Predictions of a model fitted to DFT for materials that may not exist

Within ML-r2SCAN+rVV10, Pna2_1 lithium triborate (210) covered by I4_1md tantalum phosphide (001) (remark: this method failed a lab check) is found to have a separation work of 1.5 J/m².
K0.5Ag0.5NbO3/SrGeO3 on K0.5Na0.5NbO3(001) was studied in an ML model of a dielectric-dependent hybrid+SOC (remark: this method failed a lab check), where its CBO (second layer relative to the first layer) equals -0.7 eV.
Within ML-r2SCAN with HSE06 band edges, a film of zinc on α-Ga2O3 (0001) (remark: this method failed a lab check) is found to have an n-SBH of 0.9 eV.
Within ML-GGA-PBEsol, Zr5TaN4 (#12) is found to have a shear modulus μ of 105 GPa.
Within ML-r2SCAN with HSE06 band edges, Y on Sb's site in YSb3O9 (Cmcm) (in the growth that favours it most) (remark: further charges may be stable) is found to have a defect formation enthalpy with the Fermi energy at midgap of 3.5 eV.
Within an ML model of a dielectric-dependent hybrid+SOC, PbHf0.75Sn0.25O3/SrHf0.25Sn0.75O3 on PbSn0.5Ti0.5O3(001) (remark: this method failed a lab check) is found to have a CBO (second layer relative to the first layer) of 0.7 eV.
amorphous Co0.91Hf0.09 was studied in ML-r²SCAN (remark: a learned potential made the glass; the modulus is about 15% above a fully relaxed glass's), where its E-modulus equals 156 GPa.
Within ML-HSE, GaMo2O (#194) is found to have an estimated band-gap energy of 0.0 eV.
alumina with a largely disordered Ti3Zn overlayer was studied in ML-r²SCAN (remark: a learned potential made the glass), where its ideal work of separation with unrelaxed surfaces equals 3.8 J/m².
Within ML-r²SCAN, K2LiIrH6 (Fm-3m) (temperature: 300) is found to have a κ_L (avg., isotopically pure, 300 K, r2SCAN-BTE) of 5 W m-1 K-1.
Fd-3m carbon (110) covered by Pm-3m KHgF3 (100) was studied in ML-r2SCAN+rVV10 (remark: this method failed a lab check), where its separation work equals 1.9 J/m².
Within ML-r2SCAN and r2SCAN+rVV10, Cu2MoS4 (P21/c) is found to have an ε_∞ of 7.4.